Pt₂Na₅Zn (space group I4/mmm, No. 139) by ML-DFT-r2SCAN -> bulk modulus −V(∂P/∂V) 30 GPa
Pr₅C₂Cl₉ (space group P1̄, No. 2) by ML-DFT-r2SCAN -> bulk modulus −V(∂P/∂V) 37 GPa
Sc2BiO2 (space group I4/mmm) by ML-DFT-r2SCAN -> bulk modulus −V(∂P/∂V) 84 GPa
Bi₂LaF₆ (space group C2/m, No. 12) by ML-DFT-r2SCAN -> bulk modulus −V(∂P/∂V) 50 GPa
Ba₇CdFe₆F₃₄ (space group C2/m, No. 12) by ML-r2SCAN+U -> bulk modulus −V(∂P/∂V) 60 GPa
Y₂Th₃ZrAl₆Au (space group P4/nmm, No. 129) by ML-DFT-r2SCAN -> bulk modulus −V(∂P/∂V) 81 GPa
CsYSe₂ (space group R3̄m, No. 166) by ML-r2SCAN+rVV10 -> bulk modulus −V(∂P/∂V) 41 GPa
LaScGe3WN8 (space group C2/m) by ML-DFT-r2SCAN -> bulk modulus −V(∂P/∂V) 131 GPa
Ca₂PtAl (space group R3m, No. 160) by ML-r2SCAN+rVV10 -> bulk modulus −V(∂P/∂V) 30 GPa
Sc₅Fe₉Cu₆C₃N₂ (space group R3̄m, No. 166) by ML-DFT-r2SCAN -> bulk modulus −V(∂P/∂V) 147 GPa
CrCo₂S₆ (space group Pbcn, No. 60) by ML-r2SCAN+U -> bulk modulus −V(∂P/∂V) 118 GPa
Sr₅Ir₆Ga (space group Immm, No. 71) by ML-DFT-r2SCAN -> bulk modulus −V(∂P/∂V) 81 GPa
YRhCu₂ (space group Cmmm, No. 65) by ML-DFT-r2SCAN -> bulk modulus −V(∂P/∂V) 129 GPa
Ir₇Zn (space group Fm3̄m, No. 225) by ML-DFT-r2SCAN -> bulk modulus −V(∂P/∂V) 325 GPa
Ca2YHf3SbPt2 (space group C2) by ML-DFT-r2SCAN -> bulk modulus −V(∂P/∂V) 83 GPa
Li₂YMg (space group I4/mmm, No. 139) by ML-DFT-r2SCAN -> bulk modulus −V(∂P/∂V) 29 GPa